PdRhAu in P4/nmm | ML-DFT (r2SCAN) (remark: probably metallic, and in good metals electrons carry most of the heat) | minimum lattice thermal conductivity: 0.722 W/mK
Li2Fe5MnO8 in Immm | ML-r2SCAN+U | magnetization: 0.004 T
Sn2W4O3 in Pbcn | ML-DFT (r2SCAN) | mean interband ε″ (800–2500 nm): 16.5
Ag3Sn3Ge4S13 in Imma | ML-DFT (r2SCAN) | density of states at the Fermi level: 0.231 per eV per atom